Within an ML model of a dielectric-dependent hybrid with spin–orbit coupling, the junction between LaAl0.5Lu0.5O3 and potassium tantalate on SrTiO3(001) (remark: this method failed a lab check) is found to have a hole barrier from the first layer into the second of 0.43 eV.
the junction between β-Al0.25In0.25Ga1.5O3 and β-Al1.25In0.5Ga0.25O3 on β-Al0.25In0.5Ga1.25O3(001) was studied in an ML model of a dielectric-dependent hybrid with spin–orbit coupling (remark: this method failed a lab check), where its hole barrier from the first layer into the second equals 0.23 eV.
the junction between SrSn0.25Ti0.75O3 and bismuth scandate on KTaO3(001) was studied in an ML model of a dielectric-dependent hybrid with spin–orbit coupling (remark: this method failed a lab check), where its hole barrier from the first layer into the second equals -0.85 eV.
KNbO3/BaZr0.75Sn0.25O3 on SrTiO3(001) was studied in an ML model of a dielectric-dependent hybrid with spin–orbit coupling (remark: this method failed a lab check), where its hole barrier from the first layer into the second equals 0.24 eV.